Output of a DFT surrogate for possibly hypothetical materials (not calculations).

Calculations on LiCa$_{2}$(CN$_{2}$)Br$_{3}$ (Fd$\bar{3}$m, cubic) with ML-DFT-r2SCAN yield a valence-band hole effective mass of 5.3 mₑ.

Calculations on CsBiMgI6 (P312) with ML-r2SCAN+rVV10 yield a valence-band hole effective mass of 6.5 mₑ.

With ML-DFT-r2SCAN, we obtain for cubic sodium magnesium hydride a valence-band hole effective mass of 0.72 mₑ.

Calculations on radium manganese tungsten oxide (Ra₂MnWO₆) (Fm-3m, No. 225) with ML-r2SCAN+U yield a valence-band hole effective mass of 4.8 mₑ.

Calculations on Cs$_{5}$NaO$_{2}$Se (P4/mmm, tetragonal) with ML-r2SCAN+rVV10 yield a valence-band hole effective mass of 2.28 mₑ.

With ML-r2SCAN+rVV10, we obtain for C$_{30}$H$_{24}$Br$_{2}$N$_{8}$O$_{2}$ (P$\bar{1}$, triclinic) a valence-band hole effective mass of 8.0 mₑ.

With ML-r2SCAN+rVV10, we obtain for C$_{10}$H$_{6}$Cl$_{6}$CoSe$_{2}$ (P$\bar{4}$b2, tetragonal) a valence-band hole effective mass of 14.0 mₑ.

With ML-r2SCAN+rVV10, we obtain for NaTl2ScCl6 (R-3) a valence-band hole effective mass of 1.97 mₑ.

With ML-DFT-r2SCAN, we obtain for PtSi$_{64}$ (P$\bar{4}$3m, cubic) a valence-band hole effective mass of 0.43 mₑ.

With ML-r2SCAN+rVV10, we obtain for GaB3As3P (Pca21) a valence-band hole effective mass of 0.324 mₑ.

Calculations on Sb(SH)S (Pnma, orthorhombic) with ML-r2SCAN+rVV10 yield a valence-band hole effective mass of 1.04 mₑ.

With ML-r2SCAN+U, we obtain for Ti$_{5}$S$_{4}$Cl$_{6}$F$_{5}$ (Immm, orthorhombic) a valence-band hole effective mass of 2.73 mₑ.